Estimates for ideal, clean interfaces

1. magnesium pyrovanadate (001) [P-1] grown on bismuth oxytelluride (103) [I4/mmm]: estimated r2SCAN+rVV10 work of separation per unit area 0.7 J m-2
2. zirconium (0001) [P6_3/mmc] grown on germanium telluride (110) [Fm-3m]: estimated r2SCAN+rVV10 (remark: this method failed a lab check: work of separation) work of separation per unit area 2.4 J m-2
3. I4/mcm Nb5Si3(110) on Fm-3m Ca(111): estimated r2SCAN+rVV10 work of separation per unit area 2.27 J m-2
4. P-6m2 MoP(0001) on Fm-3m ThSe(100): estimated r2SCAN+rVV10 work of separation per unit area 2.7 J m-2
5. CoGa (110) [Pm-3m] grown on vanadium phosphide (10-10) [P6_3/mmc]: estimated r2SCAN+rVV10 work of separation per unit area 2.84 J m-2
6. LuRh2 (100) [Fd-3m] grown on FeNi (001) [P4/mmm]: estimated r2SCAN+rVV10 work of separation per unit area 4.09 J m-2
7. P6/mmm YGa2(10-11) on Cmc21 HfGeTe4(010): estimated r2SCAN+rVV10 (remark: this method failed a lab check: work of separation) work of separation per unit area 0.85 J m-2
8. niobium arsenide (101) [I4_1md] grown on PtAl (111) [P2_13]: estimated r2SCAN+rVV10 work of separation per unit area 3.01 J m-2
9. C2/c ZnSiO3(110) on Pbcn AlTaO4(010): estimated r2SCAN+rVV10 work of separation per unit area 1.07 J m-2
10. thallium (0001) bonded to tin monoxide (001): estimated r2SCAN+rVV10 (remark: this method failed a lab check: a work of adhesion's change between two substrates) interface separation energy 0.4 J m-2
11. MgPd (110) [Pm-3m] grown on Nb3Au (110) [Pm-3n]: estimated r2SCAN+rVV10 work of separation per unit area 3.22 J m-2
12. praseodymium (0001) [P6_3/mmc] grown on Ba3P2O8 (0001) [R-3m]: estimated r2SCAN+rVV10 (remark: this method failed a lab check: work of separation) work of separation per unit area 0.54 J m-2